# Learned estimates of DFT results for materials that may not exist (not calculations)

Cu(IO₃)₂ (cupric iodate) (Pbca, #61) by ML-r²SCAN+U+rVV10 → predicted energy gap 2.10 eV
amorphous N52P48 by ML-r2SCAN (remark: a learned potential made the glass) → density 3.19 g/cm3
Cr₂Fe₅Li₅O₁₂ (C2, #5) by ML-r²SCAN+U and HSE06 → ε_s 17.3
InMoO₃ (R3̄, #148) by ML-r²SCAN+U → B_0 180 GPa
RbUIn5Te10S3 (P1) by ML-r²SCAN+rVV10 → formation energy from the elements -0.59 eV per atom
Hf5Fe2 (C2/c), (201) surface by ML-r2SCAN → electron work function 3.66 eV
Ge₂MgRh (Cmcm, #63) by ML-r2SCAN → rigidity modulus 47.8 GPa
P6₃mc GaN(101̄0)/F4̄3m ZnTe(110) by ML-r²SCAN+rVV10 with HSE06 band edges → E_v(GaN) - E_v(ZnTe) -1.39 eV